# Properties predicted by machine learning for real and hypothetical materials

NaMgVO4 (P2/m), at 300 K | ML-r2SCAN meta-GGA | isotopically pure lattice thermal conductivity 4 W/(m K)
Sr₂O₂(O₂) (C2/m, No. 12), 300 K | ML-r2SCAN meta-GGA | isotopically pure lattice thermal conductivity 6 W/(m K)
BaCuTi₂O₆ (I4₁/acd, No. 142), 300 K | ML-r2SCAN meta-GGA | isotopically pure lattice thermal conductivity 3 W/(m K)
CdAlNTe (P21/m) | ML-r2SCAN meta-GGA | mean lattice thermal conductivity with one isotope of each element at 300 K by the Boltzmann equation in r2SCAN 6 W/(m K)
Ba2YbTaO6 (Cmm2), at 300 K | ML-r2SCAN meta-GGA | isotopically pure lattice thermal conductivity 2.9 W/(m K)
Fr2Li2HfTe4 (C222), at 300 K | ML-r²SCAN+rVV10 | isotopically pure lattice thermal conductivity 0.6 W/(m K)
bismuth orthoborate (Pna2₁, No. 33) | ML-r2SCAN meta-GGA | mean lattice thermal conductivity with one isotope of each element at 300 K by the Boltzmann equation in r2SCAN 2.0 W/(m K)
Ce₃MnGaS₇ (P6₃, No. 173), 300 K | ML-r2SCAN meta-GGA | isotopically pure lattice thermal conductivity 1.7 W/(m K)
NaAuSe₂ (Cmcm, No. 63), 300 K | ML-r2SCAN meta-GGA | isotopically pure lattice thermal conductivity 1.4 W/(m K)
SrCaSn2Te2O12 (I-4m2), at 300 K | ML-r²SCAN+U | isotopically pure lattice thermal conductivity 5 W/(m K)
Y₂ZrGeSe₆ (P1̄, No. 2), temperature: 300 | ML-r²SCAN+rVV10 | mean lattice thermal conductivity with one isotope of each element at 300 K by the Boltzmann equation in r2SCAN 1.3 W/(m K)
LuScV₂O₈ (Pbcn, No. 60), 300 K | ML-r2SCAN meta-GGA | isotopically pure lattice thermal conductivity 3 W/(m K)
LuCaPO (R3̄m, No. 166) | ML-r2SCAN meta-GGA | mean lattice thermal conductivity with one isotope of each element at 300 K by the Boltzmann equation in r2SCAN 6 W/(m K)
Na₂NpS₃ (C2/m, No. 12) | ML-r2SCAN meta-GGA | mean lattice thermal conductivity with one isotope of each element at 300 K by the Boltzmann equation in r2SCAN 2.4 W/(m K)
Fr₃SbS₄ (P1̄, No. 2), 300 K | ML-r²SCAN+rVV10 | isotopically pure lattice thermal conductivity 0.30 W/(m K)
ZnCr8Cd3Se16 (Cmc21), at 300 K | ML-r2SCAN meta-GGA | isotopically pure lattice thermal conductivity 5 W/(m K)
Rb₈As₂Se (Immm, No. 71) | ML-r²SCAN+rVV10 | mean lattice thermal conductivity with one isotope of each element at 300 K by the Boltzmann equation in r2SCAN 0.4 W/(m K)
AlSi₁₀Tc₄Ir₃ (P1, No. 1), temperature: 300 | ML-r2SCAN meta-GGA | mean lattice thermal conductivity with one isotope of each element at 300 K by the Boltzmann equation in r2SCAN 5 W/(m K)
lithium monouranate (Pbam, No. 55), 300 K | ML-r2SCAN meta-GGA | isotopically pure lattice thermal conductivity 4 W/(m K)
Ca₂La₉Y₇O₂₆ (P2₁, No. 4), 300 K | ML-r2SCAN meta-GGA | isotopically pure lattice thermal conductivity 2.2 W/(m K)
Mg5Al6O14 (Cmc21) | ML-r2SCAN meta-GGA | mean lattice thermal conductivity with one isotope of each element at 300 K by the Boltzmann equation in r2SCAN 7 W/(m K)
Fe₂WO₆ (R3m, No. 160) | ML-r2SCAN meta-GGA | mean lattice thermal conductivity with one isotope of each element at 300 K by the Boltzmann equation in r2SCAN 4 W/(m K)
TbWB₄ (Pbam, No. 55) | ML-r²SCAN+rVV10 | mean lattice thermal conductivity with one isotope of each element at 300 K by the Boltzmann equation in r2SCAN 44 W/(m K)
ordered Rb₀.₅K₀.₅EuBi (P4mm, No. 99) | ML-r²SCAN+rVV10 | mean lattice thermal conductivity with one isotope of each element at 300 K by the Boltzmann equation in r2SCAN 1.2 W/(m K)
TlMgNi₂F₈ (C2/m, No. 12), 300 K | ML-r²SCAN+U | isotopically pure lattice thermal conductivity 2.9 W/(m K)
Cs₃K₂NpO₆ (C2/m, No. 12), 300 K | ML-r2SCAN meta-GGA | isotopically pure lattice thermal conductivity 1.3 W/(m K)
Sc2OSe2 (Pnma), at 300 K | ML-r2SCAN meta-GGA | isotopically pure lattice thermal conductivity 4 W/(m K)
ZnPdF6 (R-3) | ML-r²SCAN+rVV10 | mean lattice thermal conductivity with one isotope of each element at 300 K by the Boltzmann equation in r2SCAN 8 W/(m K)
GaSO3Cl2F (Cm), at 300 K | ML-r²SCAN+rVV10 | isotopically pure lattice thermal conductivity 1.5 W/(m K)
Cs₂CoNa₈S₈ (P4̄b2, No. 117), temperature: 300 | ML-r²SCAN+rVV10 | mean lattice thermal conductivity with one isotope of each element at 300 K by the Boltzmann equation in r2SCAN 0.9 W/(m K)
ZnBeSe₂ (Pna2₁, No. 33), 300 K | ML-r2SCAN meta-GGA | isotopically pure lattice thermal conductivity 17 W/(m K)
BaY₂MgO₅ (Immm, No. 71), 300 K | ML-r2SCAN meta-GGA | isotopically pure lattice thermal conductivity 4 W/(m K)